formula	symmetry	case	functional	remark	result
amorphous Si60P40 oxide	-	-	ML-r2SCAN+rVV10	a learned potential made the glass	elastic modulus 59 GPa
Li5ScO4	Pbca	interstitial O	ML-DFT-HSE06	further charges may be stable	charge-state transition level (0/+) referenced to the VBM 0.57 eV
Ga<sub>22</sub>C<sub>31</sub>H<sub>47</sub> glass (ρ = 2.269 g/cm³)	-	-	ML-r2SCAN+rVV10	a learned potential made the glass	elastic modulus 164 GPa
La<sub>10</sub>As<sub>3</sub>Se<sub>7</sub>	C2/m, #12	-	ML-r2SCAN+rVV10	-	shear elastic modulus 38.1 GPa
Th<sub>2</sub>MnFe<sub>3</sub>S<sub>9</sub>	R-3, #148	-	ML-DFT-r2SCAN	without LO-TO splitting	ω<sub>max</sub>(Γ) 361 cm⁻¹
amorphous SiO<sub>2</sub> covered by LaNi	-	-	ML-DFT-r2SCAN	a learned potential made the glass; this method failed a lab check	effective workfunction Φ<sub>eff</sub> 3.03 eV
Ge/ZnMgS (Zn fraction 0.1875) heterojunction, (001) orientation, at the in-plane lattice constant of Si<sub>0.25</sub>Ge<sub>0.75</sub>	-	-	ML-HSE06 + SOC	this method failed a lab check	hole barrier from Ge into Zn<sub>0.1875</sub>Mg<sub>0.8125</sub>S 2.51 eV
ZrSiS/single-layer SnO junction	-	-	ML-r2SCAN+rVV10	-	unrelaxed interfacial cleavage energy 0.26 J/m²